According to ML-HSE06, RbIO3 (R3c) has an estimated E_gap of 4.12 eV.

At the ML-HSE06 level, Li2CuGdO4 (Pnnn, no. 48) shows an estimated E_gap of 2.18 eV.

At the ML-GW (G0W0 from r2SCAN) level, ZnNb2V2O11 (Cm, no. 8) shows an estimated E_gap of 3.81 eV.

At the ML-HSE06 level, Rb2CuH2O (Cmc2_1, no. 36) shows an estimated E_gap of 2.91 eV.

According to ML-HSE06, Tl2CrBr4 (I4/mmm, no. 139) has an estimated E_gap of 0.03 eV.

According to ML-HSE06, Ba3NiB6O9 (P31m, no. 157) has an estimated E_gap of 1.73 eV.

At the ML-HSE06 level, Cs2InCrF6 (Fm-3m, no. 225) shows an estimated E_gap of 4.37 eV.

According to an ML model of an optimally tuned hybrid with spin-orbit coupling, MgCdTe2 (P-4m2) has an estimated E_gap of 2.68 eV.

According to ML-HSE06, LiIn7Nb8F48 (R-3, no. 148) has an estimated E_gap of 3.79 eV.

According to ML-HSE06, SrU2Se5 (I-4m2, no. 119) has an estimated E_gap of 1.37 eV.

According to ML-HSE06, NaOH (Pnna, no. 52) has an estimated E_gap of 5.42 eV.

According to ML-evGW0, Cu3GaAl8O15 (P1, no. 1) has an estimated E_gap of 3.97 eV.